Wherever a method is named below, the value is a machine-learned estimate of what it would give, not a calculation or measurement. Some random noise has been added.

For a system consisting of a sulfur–fluorine defect pair (SSi–FSi) in zinc-blende SiGe (alloy in an ordered configuration), the ML-HSE06 hybrid DFT E$_b$ (isolated defects minus complex) for neutral pair from neutral constituents is about 1.5 eV.
The short answer is that the ML-HSE06 hybrid DFT complex binding energy for neutral defects (positive if bound) for Ta on Si's site next to interstitial Ni in diamond cubic Si (Fd-3m) is 2.5 eV.
The interstitial binding energy (relative to the existing neutral cluster and a distant neutral interstitial, positive if bound) for Hf at an interstitial site bound to a vacancy decorated with two Zn on adjacent substitutional sites in diamond-cubic Ge (Fd-3m), according to ML-HSE06 hybrid DFT, is about 2.6 eV.
For a system consisting of a Hf dopant on a Si site paired with vanadium in an interstitial position in zinc-blende SiGe (ordered alloy), the ML-HSE06 hybrid DFT pair binding energy (neutral pair from neutral constituents, positive if bound) is 1.2 eV.
For Ag on Si's site next to Sn on Ge's site in zinc-blende SiGe (F-43m, an ordered alloy), ML-HSE06 hybrid DFT gives the binding energy of the complex for neutral defects (energy cost of separating the pair) as 0.1 eV.
Turning to a single Be3V defect in diamond-cubic germanium (Fd-3m, No. 227) with one Ni atom in an interstitial position attached, the ML-HSE06 hybrid DFT incremental binding energy (separate cluster and interstitial minus the combined complex, all neutral) amounts to about 1.8 eV.
The ML-HSE06 hybrid DFT value of the interstitial detachment energy (cost of moving the added interstitial far from the cluster, all species neutral) for an extra Fe atom between lattice sites attached to the vacancy-dopant cluster S3V in Si-I is about 1.2 eV.
Modelling the vanadium interstitial held at a vacancy with one Be on neighbouring lattice sites in diamond cubic Si with ML-HSE06 hybrid DFT, one finds that the incremental binding energy (separate cluster and interstitial minus the combined complex, all neutral) is 3.2 eV.
Entry for the defect in diamond-cubic Ge (Fd-3m) made by adding an interstitial Co atom to a monovacancy with two N substituted in its first shell (remark: all defects neutral): ML-HSE06 hybrid DFT stepwise interstitial binding energy = 2.1 eV.
